Values estimated by a neural network.

## Al0.0625Ga0.9375As0.1875Sb0.8125/In0.3125Al0.6875As0.5Sb0.5 interface, pseudomorphic on GaAs(110)
ML-HSE06 with spin–orbit coupling results
predicted Eg(Al0.0625Ga0.9375As0.1875Sb0.8125): 0.457 eV

## TaSiO4 (space group I41md)
ML-r2SCAN+U results
elastic stiffness C11: 508 GPa

## monoclinic Dy2MgS4 (space group No. 12)
ML-DFT-r2SCAN results
hole mass parallel to the c-axis: 0.55 m_0

## orthorhombic SrLuGe4N7 (space group No. 21)
ML-r2SCAN with spin–orbit coupling results
r2SCAN gap with SOC: 2.63 eV

## tetragonal InIrPdGa2 (space group No. 129)
ML-DFT-r2SCAN results
optical absorption per unit volume of a small spherical particle in water between 700 and 1350 nm: 5.05 μm²/μm³

## NaSr4Si4N8F (space group P4nc)
ML-DFT-HSE06 results
reflectance R (hν < Eg): 0.112

## orthorhombic Co4P2O9 (space group No. 55)
ML-r2SCANh results
net magnetic moment μ: 0.000 μB per atom

## orthorhombic Pt2RhIn3 (space group No. 51)
ML-DFT-r2SCAN results
interband contribution to ε2 at 1.25 eV: 15.7

## orthorhombic Mg7Al16Fe2Sb2O37 (space group No. 74)
ML-DFT-r2SCAN results
elastic modulus: 248 GPa

## CuAgAu2 (space group P4/mmm)
ML-DFT-r2SCAN results
elastic stiffness C13: 130 GPa

## cubic NaI (space group No. 221)
ML-r2SCAN+rVV10 results
splitting of the top two valence bands: 0.109 eV

## RbPOS2 (space group Immm)
ML-r2SCAN with spin–orbit coupling results
r2SCAN gap with SOC: 2.91 eV